Estimates, from a fitted model

# ML-estimated electron effective mass [m₀]; ML-estimated bandgap [electronvolts]; ML-estimated energy of formation [eV per atom]; ML-estimated Debye temperature [K]
Cd<sub>2</sub>GeS<sub>4</sub> is 0.231, 2.67, -0.67, 236
GaP0.75As0.25 is 0.276, 2.12, -0.49, 412
AuLaSe<sub>2</sub> is 0.462, 1.50, -1.40, 188
Zn<sub>3</sub>GaBiO<sub>6</sub> [R-3m] is 0.500, 2.73, -1.73, 362
Cd1.2Ca0.25Sc1.1Sn0.45O4 is 0.389, 3.99, -2.63, 455
Cd<sub>2</sub>Si is 0.155, 0.51, 0.02, 273
Sr0.95Sn0.05Se is 0.421, 3.50, -2.24, 256
Ti<sub>0.018</sub>Cd<sub>1.45</sub>In<sub>1.1</sub>Sn<sub>0.432</sub>O<sub>4</sub> is 0.200, 2.96, -1.69, 364